# Surrogate-model predictions (not simulated directly)

With ML-r2SCAN+rVV10, we obtain for Pt(111) [Fm3̄m]/NbN(100) [Fm3̄m] (remark: this method failed a lab check) a work of interfacial separation of 3.42 J/m2.

With ML-r2SCAN+rVV10, we obtain for Li₃Te₄PdPt₃ [No. 216] a shear modulus of 16.6 GPa.